Surrogate-model predictions

| crystal | method | remark | result |
|---|---|---|---|
| P63mc ZnS(0001)A [4H polytype] on P-3m1 Sm2O2S(0001) | ML-r2SCAN+rVV10 | - | work of separation per unit area 0.74 J/m² |
| Ac₂O₃ (0001) [P3̄m1]/BaGeO₃ (001) [P2₁2₁2₁] interface | ML-r2SCAN+rVV10 | - | work of separation per unit area 0.91 J/m² |
| Cr₃C₂ (001) [Pnma]/ThP (100) [Fm3̄m] interface | ML-r2SCAN+rVV10 | - | work of separation per unit area 2.85 J/m² |
| F-43m BeS(110) on F-43m ZnS(110) | ML-r2SCAN+rVV10 | - | work of separation per unit area 0.2 J/m² |
| P-6m2 TaN(10-11) on I4/mcm W2B(211) | ML-r2SCAN+rVV10 | - | work of separation per unit area 5.08 J/m² |
| CoB (210) [Pnma]/LuS (100) [Fm3̄m] interface | ML-r2SCAN+rVV10 | - | work of separation per unit area 2.89 J/m² |
| ZrRu (100) [Pm3̄m]/PdS (100) [P4₂/m] interface | ML-r2SCAN+rVV10 | this method failed a lab check: work of separation | work of separation per unit area 4.16 J/m² |
| Ta₃Al₂C (100) [P4₁32]/Nb₅Si₃ (100) [I4/mcm] interface | ML-r2SCAN+rVV10 | - | work of separation per unit area 4.26 J/m² |
| Tl (101̄0) [P6₃/mmc]/TbPO₄ (110) [I4₁/amd] interface | ML-r2SCAN+rVV10 | this method failed a lab check: work of separation | work of separation per unit area 0.45 J/m² |
| Ti₂O (0001) [P3̄m1]/ZnS (110) [F4̄3m] interface | ML-r2SCAN+rVV10 | this method failed a lab check: work of separation | work of separation per unit area 2.74 J/m² |
| Pd₂B (101) [Pnnm]/Zr₃AlN (001) [Cmcm] interface | ML-r2SCAN+rVV10 | - | work of separation per unit area 3.59 J/m² |
| Au (110) [Fm3̄m]/CdCN₂ (011̄2) [R3̄m] interface | ML-r2SCAN+rVV10 | this method failed a lab check: work of separation | work of separation per unit area 0.87 J/m² |
| Pmn21 Cu2HgSiSe4(010) on Pc Ag2ZnSiS4(010) | ML-r2SCAN+rVV10 | - | work of separation per unit area 0.73 J/m² |
| Ni₃Si (100) [Pm3̄m]/LuS (100) [Fm3̄m] interface | ML-r2SCAN+rVV10 | - | work of separation per unit area 2.88 J/m² |
| RuAl (100) [Pm3̄m]/Ba₂ZnO₃ (001) [C2/c] interface | ML-r2SCAN+rVV10 | this method failed a lab check: work of separation | work of separation per unit area 1.67 J/m² |
| NiSi (001) [Pnma]/ScN (100) [Fm3̄m] interface | ML-r2SCAN+rVV10 | this method failed a lab check: work of separation | work of separation per unit area 2.09 J/m² |
| Pd₇Se₂ (101̄) [P2₁/c]/CaGeN₂ (001) [I4̄2d] interface | ML-r2SCAN+rVV10 | this method failed a lab check: work of separation | work of separation per unit area 2.2 J/m² |
| P63mc Ru7B3(10-10) on Cmcm CaTi2O4(001) | ML-r2SCAN+rVV10 | - | work of separation per unit area 2.75 J/m² |
| TaSe₃ (101̄) [P2₁/m]/Nb₄AlC₃ (0001) [P6₃/mmc] interface | ML-r2SCAN+rVV10 | - | work of separation per unit area 2.18 J/m² |
| AlN (101̄0)/Pb (001) interface | ML-r2SCAN+rVV10 | this method failed its lab check | interface separation energy 0.95 J/m² |
| Ni₃Sn₄ (201̄) [C2/m]/TmAu (100) [Pm3̄m] interface | ML-r2SCAN+rVV10 | - | work of separation per unit area 2.83 J/m² |
| Nb₃Se₄ (101̄0) [P6₃/m]/Ni₂In₃ (101̄0) [P3̄m1] interface | ML-r2SCAN+rVV10 | - | work of separation per unit area 1.48 J/m² |
| Fdd2 PdF4(110) on Fm-3m SrCl2(111) | ML-r2SCAN+rVV10 | - | work of separation per unit area 0.71 J/m² |
| Zr₅Al₃C (101̄0) [P6₃/mcm]/Pt₅Se₄ (001) [P2₁/c] interface | ML-r2SCAN+rVV10 | - | work of separation per unit area 2.84 J/m² |